Machine-learning estimates, not calculations

1. Pd(110)/InBi(001) interface: ML-predicted r2SCAN+rVV10 interfacial work of separation 2.76 J/m²
2. ZrRh3(100)/NiSb(10-11) interface: ML-predicted r2SCAN+rVV10 interfacial work of separation 3.76 J/m²
3. YPt2(110)/Ta4AlC3(0001) interface: ML-predicted r2SCAN+rVV10 interfacial work of separation 4.18 J/m²
4. Pm-3m LaCd(100) on Pm-3n Nb3Au(100): ML-predicted r2SCAN+rVV10 interfacial work of separation 2.69 J/m²
5. Mo2C(010)/Nb3Pt(110) interface: ML-predicted r2SCAN+rVV10 interfacial work of separation 5.23 J/m²
6. Zr5Al3C(10-11)/SrAs(10-10) interface: ML-predicted r2SCAN+rVV10 (remark: this method failed a lab check: work of separation) interfacial work of separation 2.1 J/m²
7. ZrIr3(111)/SrPd5(0001) interface: ML-predicted r2SCAN+rVV10 interfacial work of separation 4.3 J/m²
8. NdMg2(111)/β-W(111) interface: ML-predicted r2SCAN+rVV10 interfacial work of separation 3.58 J/m²
9. Ni3Sn4(001)/PtCoO2(0001) interface: ML-predicted r2SCAN+rVV10 interfacial work of separation 4.43 J/m²
10. FeSi-type RhSi(001)–Ce(111) interface: ML-predicted r2SCAN+rVV10 (remark: this method has passed no lab check, and failed one on pairs that react) interfacial work of separation 3.08 J/m²
11. antifluorite-type Li2O(110)–Sc(0001) interface: ML-predicted r2SCAN+rVV10 (remark: this method failed a lab check: a work of adhesion's change between two substrates) interfacial work of separation 1.62 J/m²
12. Fm-3m Rh(110) on Pm-3m ScRh3(110): ML-predicted r2SCAN+rVV10 interfacial work of separation 5.61 J/m²
13. Cu3Al(100)/Ni3S2(01-12) interface: ML-predicted r2SCAN+rVV10 interfacial work of separation 2.43 J/m²
14. Cmcm CaAg(001) on Fd-3m MgAl2O4(110): ML-predicted r2SCAN+rVV10 (remark: this method failed a lab check: work of separation) interfacial work of separation 1.25 J/m²
15. SiGe(110)/SnSb2Te4(0001) interface: ML-predicted r2SCAN+rVV10 interfacial work of separation 0.61 J/m²
16. Pnma Sb2Se3(101) on I4/mmm Bi2O2Se(103): ML-predicted r2SCAN+rVV10 interfacial work of separation 0.47 J/m²
17. Nb3B4(001)/PbClF(001) interface: ML-predicted r2SCAN+rVV10 (remark: this method failed a lab check: work of separation) interfacial work of separation 1.2 J/m²
18. Pd(100)/Mo2C(101) interface: ML-predicted r2SCAN+rVV10 interfacial work of separation 4.2 J/m²
19. AlGaN2(110) [wurtzite (10-10)]/In2Ge2O7(111) interface: ML-predicted r2SCAN+rVV10 interfacial work of separation 2.14 J/m²
20. Fm-3m NdSb(100) on C2/m CuNbO3(110): ML-predicted r2SCAN+rVV10 (remark: this method failed a lab check: work of separation) interfacial work of separation 1.46 J/m²
21. Pm-3m TmIn3(110) on Cmcm Pd3Te2(010): ML-predicted r2SCAN+rVV10 interfacial work of separation 2.3 J/m²
22. Na2S5(001)/Ho2O2Se(01-11) interface: ML-predicted r2SCAN+rVV10 interfacial work of separation 0.5 J/m²
23. TaSi2(10-10)/V2O5(001) interface: ML-predicted r2SCAN+rVV10 (remark: this method failed a lab check: work of separation) interfacial work of separation 2.65 J/m²
24. orthorhombic perovskite-type YAlO3(100)–CuAu(101) interface: ML-predicted r2SCAN+rVV10 (remark: this method failed a lab check: a work of adhesion's change between two substrates) interfacial work of separation 1.08 J/m²
25. FeB-type HfSi(210)–Rh(111) interface: ML-predicted r2SCAN+rVV10 (remark: this method has passed no lab check, and failed one on pairs that react) interfacial work of separation 4.6 J/m²
26. PdCoO2(0001)/InP(110) interface: ML-predicted r2SCAN+rVV10 (remark: this method failed a lab check: work of separation) interfacial work of separation 3.25 J/m²
27. Cu2MgSiSe4(110)/MgSiN2(100) interface: ML-predicted r2SCAN+rVV10 interfacial work of separation 0.88 J/m²
28. TiRu(100)/Nb3Sn(111) interface: ML-predicted r2SCAN+rVV10 interfacial work of separation 4.38 J/m²
29. Im-3m W(110) on P42/n Zr3Si(110): ML-predicted r2SCAN+rVV10 interfacial work of separation 4.61 J/m²
30. cubic PbTiO3(100)/Ba2PdF6(100) interface: ML-predicted r2SCAN+rVV10 interfacial work of separation 1.52 J/m²
31. Ta3Al2C(100)/MgCu2(100) interface: ML-predicted r2SCAN+rVV10 interfacial work of separation 3.57 J/m²
32. rutile-type ZnF2(110)–Zn(0001) interface: ML-predicted r2SCAN+rVV10 (remark: this method failed a lab check: a work of adhesion's change between two substrates) interfacial work of separation 0.5 J/m²